Machine-learning estimates, not calculations

Ir (111)/YSi (010) (CrB type) stack by surrogate r²SCAN+rVV10 (remark: this method has passed no lab check, and failed one on pairs that react) → interfacial work of separation 3.5 J m-2
NdZn (100) [Pm-3m]/InP (100) [F-43m] interface by surrogate r²SCAN+rVV10 (remark: this method failed a lab check: work of separation) → interfacial work of separation 2.7 J m-2
F-43m CdS(110) on Fddd SrN6(011) by surrogate r²SCAN+rVV10 → interfacial work of separation 0.55 J m-2
Pm-3m NdCd(110) on Fm-3m LiI(110) by surrogate r²SCAN+rVV10 (remark: this method failed a lab check: work of separation) → interfacial work of separation 0.54 J m-2
MgO (100) [Fm-3m]/SrNiF6 (11-20) [R-3m] interface by surrogate r²SCAN+rVV10 → interfacial work of separation 1 J m-2
R-3m PtCoO2(0001) on Pa-3 PtAs2(100) by surrogate r²SCAN+rVV10 (remark: this method failed a lab check: work of separation) → interfacial work of separation 4.04 J m-2
Pnma LaGaO3(001) on Pnma NdScO3(100) by surrogate r²SCAN+rVV10 → interfacial work of separation 3.02 J m-2
Ti5Te4 (110) [I4/m]/Y2BiO2 (101) [I4/mmm] interface by surrogate r²SCAN+rVV10 → interfacial work of separation 1.36 J m-2
TbHg (110) [Pm-3m]/Ho2O2Se (01-11) [P-3m1] interface by surrogate r²SCAN+rVV10 (remark: this method failed a lab check: work of separation) → interfacial work of separation 1.68 J m-2
Li (110) [Im-3m]/Sn (110) [I41/amd] interface by surrogate r²SCAN+rVV10 → interfacial work of separation 1.63 J m-2
FePt (100) [P4/mmm]/Ca3GeO (121) [Imma] interface by surrogate r²SCAN+rVV10 (remark: this method failed a lab check: work of separation) → interfacial work of separation 1.95 J m-2
ZnTe (110) [F-43m]/RbLaS2 (10-14) [R-3m] interface by surrogate r²SCAN+rVV10 → interfacial work of separation 0.43 J m-2
WB (001) [I41/amd]/Mo2N (100) [I41/amd] interface by surrogate r²SCAN+rVV10 → interfacial work of separation 4.01 J m-2
Bi2O3 (10-1) [P21/c]/Sr2ZnN2 (001) [I4/mmm] interface by surrogate r²SCAN+rVV10 → interfacial work of separation 0.79 J m-2
Pt (111)/Bi2O3 (−101) (bismite type) stack by surrogate r²SCAN+rVV10 (remark: this method failed a lab check: a work of adhesion's change between two substrates) → interfacial work of separation 1.13 J m-2
WC (10-10) [P-6m2]/Li3NbO4 (100) [I-43m] interface by surrogate r²SCAN+rVV10 (remark: this method failed a lab check: work of separation) → interfacial work of separation 0.95 J m-2
Tm (0001) [P63/mmc]/FeAs2 (001) [Pnnm] interface by surrogate r²SCAN+rVV10 (remark: this method failed a lab check: work of separation) → interfacial work of separation 3.71 J m-2
Fm-3m Au(111) on P-3m1 Tm2O2S(0001) by surrogate r²SCAN+rVV10 (remark: this method failed a lab check: work of separation) → interfacial work of separation 0.77 J m-2
Fd-3m Bi2Ru2O7(110) on Pm-3m FeCo(110) by surrogate r²SCAN+rVV10 → interfacial work of separation 2.74 J m-2
P-6m2 ZrTe(10-10) on C2/m Hf2Te(001) by surrogate r²SCAN+rVV10 → interfacial work of separation 0.79 J m-2
P213 CoSi(111) on Fm-3m TaC(100) by surrogate r²SCAN+rVV10 → interfacial work of separation 3.41 J m-2
TaB2 (0001) [P6/mmm]/RbYS2 (0001) [R-3m] interface by surrogate r²SCAN+rVV10 (remark: this method failed a lab check: work of separation) → interfacial work of separation 0.42 J m-2
Nb (110)/CaWO4 (001) (scheelite type) stack by surrogate r²SCAN+rVV10 (remark: this method failed a lab check: a work of adhesion's change between two substrates) → interfacial work of separation 1.61 J m-2
Sr2ZnN2 (001) [I4/mmm]/ZnAl2Se4 (001) [I-4] interface by surrogate r²SCAN+rVV10 → interfacial work of separation 1.57 J m-2
Zr (10-10) [P63/mmc]/Sc4C3 (100) [I-43d] interface by surrogate r²SCAN+rVV10 (remark: this method failed a lab check: work of separation) → interfacial work of separation 3.12 J m-2
Rh(001) on Ta2C(01−11) (anti-CdI2 structure) by surrogate r²SCAN+rVV10 (remark: this method has passed no lab check, and failed one on pairs that react) → interfacial work of separation 5.08 J m-2
P41212 Ti5Si4(001) on P4/mmm FePd(001) by surrogate r²SCAN+rVV10 → interfacial work of separation 4.55 J m-2
PdCoO2 (01-12) [R-3m]/TmAu (111) [Pm-3m] interface by surrogate r²SCAN+rVV10 → interfacial work of separation 3.13 J m-2
NbIr3 (111) [Pm-3m]/Zr2InN (0001) [P63/mmc] interface by surrogate r²SCAN+rVV10 → interfacial work of separation 5.37 J m-2
K (110)/Ni2Si (101) (Co2Si type) stack by surrogate r²SCAN+rVV10 (remark: this method has passed no lab check, and failed one on pairs that react) → interfacial work of separation 1.27 J m-2
YCu5 (11-21) [P6/mmm]/MoP (10-11) [P-6m2] interface by surrogate r²SCAN+rVV10 → interfacial work of separation 3.41 J m-2
Ir3Si4 (100) [Pnma]/IrGe (011) [Pnma] interface by surrogate r²SCAN+rVV10 → interfacial work of separation 3.76 J m-2